About these data: all values are estimated by a machine-learned model of the named method and are neither calculated nor measured. Some random noise has been added.

With ML-r2SCAN+rVV10, the relaxed film-substrate work of separation for Ta(110) in contact with wurtzite-type AlN(11-20) across an interface containing 6.2e14 Si atoms per square centimetre (remark: this method failed its lab check) is 2.27 J/m².
[ML-r2SCAN+rVV10] The work of separation (relaxed, with the impurity staying on whichever surface gives the lower energy) for V-ended cubic perovskite-type SrVO3(001) coated with Sn(100), with P impurities at 1.4e15 cm⁻² at the boundary (remark: this method has passed no lab check, and failed one on pairs that react) is 1.1 J/m².
Property: relaxed film-substrate work of separation; system: Cu3Au(111) on VB(101) (CrB structure) with N at a dose of 1.2e15 cm^-2 where the two meet (remark: this method has passed no lab check, and failed one on pairs that react); ML-r2SCAN+rVV10 value: about 1.6 J/m2.
The ML-r2SCAN+rVV10 functional places the relaxed film-substrate work of separation for Be(0001) on B-ended NbB2(0001) (aluminium diboride structure) with 0.62 ML of Si between them (remark: this method has passed no lab check, and failed one on pairs that react) at about 1.52 J/m2.
When W(110) bonded to rock salt-type NbN(110) with an amount of C equivalent to 0.42 ML in between (remark: not checked against measurements) is treated with ML-r2SCAN, the relaxed adhesion energy (work per area to split the interface, minimized over which surface keeps the impurity) is about 3.6 J/m2.
Applied to MoC(10-10) (tungsten carbide structure) coated with RuAl(110), with 1.2e15 B atoms per square centimetre at the boundary (remark: not checked against measurements), ML-r2SCAN gives the relaxed separation energy per unit area as about 3.0 J/m².
Within the ML-r2SCAN+rVV10 approximation, the relaxed work of separation for the Ir(111)/VN(001) (rock salt structure) junction incorporating Mn at an areal density of 9.8 nm^-2 (remark: this method has passed no lab check, and failed one on pairs that react) takes the value 4.28 J/m2.
Question: For the Rh(001)/β-gallia-type Ga2O3(100) interface after the addition of 8.5 N atoms per square nanometre (remark: not checked against measurements), what is the work of separation (relaxed separated slabs minus the joined interface, per unit area, with the impurity on its preferred side) in ML-r2SCAN? Answer: about 0.2 J/m².
The predicted film-substrate work of separation (including relaxation, with the impurity remaining on the surface where it is more stable) for Au(001) on Sc2O3(110) (bixbyite structure) with an amount of Mg equivalent to 1.06 ML trapped beneath the film (remark: this method failed a lab check: a work of adhesion's change between two substrates), using ML-r2SCAN+rVV10, is 1.87 J/m2.
Based on ML-r2SCAN, the relaxed separation energy per unit area for the Bi(0001)/monoclinic tungsten trioxide-type WO3(-101) stack with a sheet density of 7.1e14 Cl atoms per cm² between the layers (remark: not checked against measurements) is estimated at 0.5 J/m2.
The relaxed separation work (lower of the values for leaving the impurity on the film or on the substrate) that ML-r2SCAN assigns to the Pt(001)/MgO(110) (rock salt structure) junction incorporating C at an areal density of 2.0 nm^-2 (remark: not checked against measurements) is about 1.72 J/m².
In this work, the relaxed separation work for Bi(0001) on La2O3(0001) (A-type sesquioxide structure) with Cr at 12.5 atoms per nm² between them (remark: this method failed a lab check: a work of adhesion's change between two substrates) at the ML-r2SCAN+rVV10 level is about 1.2 J/m².
ML-r2SCAN predicts the work of adhesion (energy per area to part the interface into relaxed surfaces, leaving the impurity where the energy is lower) for TiAl(101) in contact with BeAl2O4(101) (olivine structure) across an interface containing 1/4 ML of Cl (remark: not checked against measurements) to be 0.3 J/m2.
Method: ML-r2SCAN+rVV10; property: relaxed work of separation; structure: Pd(111) deposited over N at an areal density of 7.4 nm^-2 on tugarinovite-type MoO2(-101) (remark: this method has passed no lab check, and failed one on pairs that react); value: about 1.3 J/m².
System: Sn(100) in contact with TiN(001) (rock salt structure) across an interface containing 11.2 atoms of S per square nanometre (remark: not checked against measurements); functional: ML-r2SCAN; work of separation after relaxation: about 0.6 J/m².
Evaluating the impurity-modified work of separation for rock salt-type ZrN(001) covered first with 2.9e14 atoms/cm² of Cr and then with Li(110) (remark: not checked against measurements) with ML-r2SCAN gives 1.9 J/m2.
ML-r2SCAN+rVV10 | Ni(111) in contact with Al2O3(11-20) (corundum structure) across an interface containing C at a coverage of 0.50 ML (remark: this method failed a lab check: a work of adhesion's change between two substrates) | work of adhesion (energy per area to part the interface into relaxed surfaces, leaving the impurity where the energy is lower) | about 1.01 J/m2
With exchange and correlation described by ML-r2SCAN+rVV10, the relaxed interfacial work of separation for molybdenum disilicide-type WSi2(001) covered first with 1.1e15 Cr atoms per square centimetre and then with CuZn(110) (remark: this method has passed no lab check, and failed one on pairs that react) is about 4.0 J/m2.
